Surrogate-model predictions

Task: estimate the estimated HSE06 result for a complex of a B atom occupying a Zn site and Br substituting for O in wurtzite ZnO.
Answer: binding energy evaluated at the valence band's top -0.16 eV

Task: estimate the surrogate HSE06 result for a nearest-neighbor pair of a Ga atom at an interstitial site and Fe replacing a Ga atom in wurtzite GaN.
Answer: binding energy of the pair in charge state 0 1.95 eV

Q: What does ML-estimated HSE06 give for Sn substituting for Si and the Na_Si substitutional defect side by side in α-quartz SiO2?
A: The E_B (neutral) is 0.86 eV.

Task: estimate the ML-HSE06 result for Mo substituting for Al in the first coordination shell of Zr on the Al sublattice in α-Al2O3.
Answer: binding energy of the complex formed via Mo_Al(+1) + Zr_Al(+1) → Mo_Al–Zr_Al(+2) -0.17 eV

Q: What does ML-HSE06 give for a K_i interstitial beside tin on the silicon site in HfSiO4 in I41/amd?
A: The binding energy, neutral complex from neutral partners is 1.41 eV.

Task: estimate the estimated HSE06 result for Br on Si's site next to Cl on C's site in 4H-SiC.
Answer: binding energy (positive if they attract) (between neutral defects) 2.77 eV

Q: What does surrogate HSE06 give for a Lu_Hf substitution paired with phosphorus at an oxygen site in ferroelectric orthorhombic HfO2?
A: The energy released by the reaction Lu_Hf(-1) + P_O(+7) → Lu_Hf–P_O(+6) is 1.55 eV.

Task: estimate the estimated HSE06 result for an interstitial vanadium atom next to an interstitial Ni atom in rutile tin(IV) oxide in P42/mnm.
Answer: binding energy (positive if they attract) (Ni_i(+1) + vanadium_i(+2) → Ni_i–vanadium_i(+3)) -0.18 eV

Q: What does ML-HSE06 give for a complex of arsenic in place of one silicon atom and copper on the silicon site in silicon?
A: The Fermi-level-dependent binding energy at the conduction band's bottom is 1.34 eV.

Q: What does ML-HSE06 give for the first-neighbour pair formed by Nb substituting for Si and an interstitial H atom in beta-Si3N4?
A: The binding energy in the neutral charge state is 2.56 eV.

Q: What does ML-HSE06 give for one Cd atom in place of a host Ga atom as a nearest neighbour of W substituting for Zn in crystalline InGaZnO4, with Ga and Zn ordered in rows?
A: The neutral-state association energy is 2.81 eV.

Q: What does estimated HSE06 give for the nearest-neighbour pair of an extra N atom between lattice sites and Cl on the N sublattice in wurtzite AlN?
A: The binding energy associated with Cl_N(+2) + N_i(+1) → Cl_N–N_i(+3) is -2.14 eV.